Q: What does ML-r2SCAN+rVV10 with HSE06 band edges give for a RbPrSe2(10-14)/CoF2(101) heterostructure (remark: 4f levels left out)?
A: The valence band lineup (RbPrSe2 measured from CoF2) is 1.74 eV.

Q: What does ML-r2SCAN+rVV10 give for Hf3Bi2 in R-3m?
A: The estimated E_gap is 0.00 eV.

Task: estimate the ML-r2SCAN+rVV10 result for the (101) KBeHCl2 surface in Pnma, no. 62 (from the bulk band edges).
Answer: ionisation energy 6.95 eV

Q: What does ML-r2SCAN give for Zr36W36Ti28 metallic glass (remark: a learned potential made the glass)?
A: The mass density (ρ) is 9.83 g cm⁻³.

Q: What does ML-r2SCAN with HSE06 band edges give for an As-for-P substitution in cadmium diphosphide in P43212, no. 96 (remark: further charges may be stable)?
A: The (+/0) CTL above the VBM is 0.05 eV.

Q: What does ML-r2SCAN+rVV10 give for CdAs2(110) covered by tetragonal YSi2(001) (remark: this method failed a lab check)?
A: The interfacial work of separation is 0.98 J m⁻².

Q: What does ML-HSE06 give for the (001) Mg3WN4 surface in C2/c, no. 15 (from the bulk band edges)?
A: The ionisation energy is 5.52 eV.

Q: What does ML-r2SCAN give for Cr2Os2C in P-3m1, no. 164?
A: The estimated E_gap is 0.00 eV.

Task: estimate the ML-r2SCAN result for copper(II) pyroarsenate in C2/c, no. 15.
Answer: me* 5.7 m₀

Task: estimate the ML-r2SCAN result for SrZr2O5 in Pnma, no. 62 (remark: without LO-TO splitting).
Answer: highest phonon wavenumber at q = 0 (without LO–TO splitting) 790 cm^-1

Task: estimate the ML-r2SCAN+rVV10 result for TeAu4Br2N in C2221, no. 20.
Answer: unscreened plasma frequency 2.10 eV

Task: estimate the ML-r2SCAN+U result for HfFeBiSbO6 in P-43m, no. 215.
Answer: hole mass 12.5 m₀